ML-r2SCAN gives Zn3TiNi4 (P4/mmm) a bulk/shear modulus ratio of 2.83. ML-r2SCAN gives GdYH₂O₂ (I-42d, no. 122) an energy change from FM to the most stable non-FM ordering of -1 meV per magnetic atom. ML-r2SCAN predicts that a-Fe₀.₇Ba₀.₂₃Cu₀.₀₇ (remark: a learned potential made the glass) has a mean bond distance of 2.970 Å. ML-r2SCAN gives Nb2AgZn (Fm-3m) an interband part of Im ε(ω) at a photon energy of 0.75 eV of 49.2.